Learned estimates of DFT results for possibly hypothetical materials:

compound; theory; volumetric mass density [g/cm^3]
non-crystalline SiSrYON (18.1 at.% Si, 12.5 at.% Sr, 12.5 at.% Y, 36.5 at.% O and 20.5 at.% N); an ML model of a learned potential; 4.07
amorphous Si56Al44 oxynitride with 29% N; an ML model of a learned potential; 2.73
non-crystalline Se-As-Si-Te (29 at.% As, 18 at.% Si and 18 at.% Te, balance Se); an ML model of a learned potential; 3.97
non-crystalline Se-Zn-S (21 at.% Zn and 5 at.% S, balance Se); an ML model of a learned potential; 4.17
amorphous Al57Si33Sc10 oxide; an ML model of a learned potential; 2.72
non-crystalline Sb-Te-S-Ge (39 at.% Te, 6 at.% S and 4 at.% Ge, balance Sb); an ML model of a learned potential; 5.88
non-crystalline TeAlON (26.5 at.% Te, 11.9 at.% Al, 43.1 at.% O and 18.5 at.% N); an ML model of a learned potential; 4.43
non-crystalline As-Te-Si-Se-Sb (26 at.% Te, 12 at.% Si, 12 at.% Se and 11 at.% Sb, balance As); an ML model of a learned potential; 4.75
non-crystalline S-Ge-Ga-Al (22 at.% Ge, 16 at.% Ga and 13 at.% Al, balance S); an ML model of a learned potential; 3.26
amorphous Si88Sc12 oxynitride with 35% N; an ML model of a learned potential; 2.70
amorphous Si47Ti31La22 oxynitride with 16% N; an ML model of a learned potential; 3.98
non-crystalline S-Te-As-Se (14 at.% Te, 12 at.% As and 11 at.% Se, balance S); an ML model of a learned potential; 3.22
non-crystalline As3Se7; an ML model of a learned potential; 4.22
non-crystalline Te-Sb (14 at.% Sb, balance Te); an ML model of a learned potential; 6.05
non-crystalline Se-Si-Sb-Te (28 at.% Si, 22 at.% Sb and 16 at.% Te, balance Se); an ML model of a learned potential; 4.16
amorphous As46Te54; an ML model of a learned potential; 5.39